README: all listed values are machine-learned estimates of what the stated method would give and should not be cited as calculations or measurements. Some random noise has been added.

Method: estimated HSE06; property: interstitial binding energy (relative to the existing neutral cluster and a distant neutral interstitial, positive if bound); structure: the Mo_i defect trapped by a dopant-vacancy complex of composition Si4V in germanium; value: 4.05 eV.
Using estimated HSE06, we find that the interstitial trapping energy (energy before capture minus energy after, neutral charge states throughout) for an extra C atom between lattice sites added to the dopant-decorated vacancy AlV in Ge (Fd-3m) is 4.75 eV.
For the interstitial binding energy (relative to the existing neutral cluster and a distant neutral interstitial, positive if bound) of one vanadium atom in an interstitial position attached to a vacant site bordered by four C in substitutional positions in Si (Fd-3m), estimated HSE06 yields 3.0 eV.
The estimated HSE06 pairing energy (isolated neutral defects minus neutral pair, positive if bound) for an extra Au atom between lattice sites and Pt on a host lattice site on neighbouring sites in germanium is 0.99 eV.
In this work, the binding energy (drop in energy from two distant neutral defects to one neutral pair) for a defect pair in Si (Fd-3m) with Mg on the Si sublattice next to interstitial Ta at the estimated HSE06 level is about 2.0 eV.
This section concerns an interstitial H atom immediately neighbouring the Cr interstitial in germanium, whose defect-pair binding energy (all species neutral, positive for attraction) in estimated HSE06 is about 1.8 eV.
Within the estimated HSE06 approximation, the defect-defect binding energy for germanium containing interstitial Pt and an extra Ni atom between lattice sites as nearest neighbours (remark: all defects neutral) takes the value about 0.7 eV.
The incremental binding energy (separate cluster and interstitial minus the combined complex, all neutral) for Si (Fd-3m) containing the Na interstitial attached to a complex of one vacancy and four Al on adjoining lattice sites, according to estimated HSE06, is 1.0 eV.
Going by estimated HSE06, the pair dissociation energy (energy needed to split the neutral pair into isolated neutral defects) for the nearest-neighbour pair of substitutional As on the Si site and a single S interstitial in SiGe, ordered as zinc blende (the real alloy is random) should be 1.0 eV.
For a complex of B at a site normally held by Si and the S_i defect at nearest-neighbour separation in SiGe, ordered as zinc blende (the real alloy is random), the pair binding energy (energy of the isolated neutral defects minus that of the neutral pair) expected from estimated HSE06 is 0.83 eV.
The entry for the Li-on-Ge substitution and substitutional Co on the Ge site in adjacent positions in the Ge (Fd-3m) lattice (remark: all defects neutral) records the estimated HSE06 defect-pair binding energy as 1.1 eV.
For the pair binding energy (energy of the isolated neutral defects minus that of the neutral pair) of the nearest-neighbour pair of Hf at a site normally held by Ge and Au at a site normally held by Ge in SiGe, estimated HSE06 yields 0.3 eV.
As for the As2PV cluster in Si (Fd-3m) (remark: all defects neutral), the overall binding energy with estimated HSE06 comes out at 5.30 eV.
Going by estimated HSE06, the pair binding energy (energy of the isolated neutral defects minus that of the neutral pair) for substitutional Ru on the Si site next to La occupying one Si site in SiGe (F-43m) should be about 1.2 eV.
In the estimated HSE06 description of the complex formed when N at an interstitial site joins a vacancy decorated with one C on adjacent substitutional sites in Si, the sequential binding energy (energy with which the preformed neutral cluster holds one further neutral interstitial) is 4.2 eV.
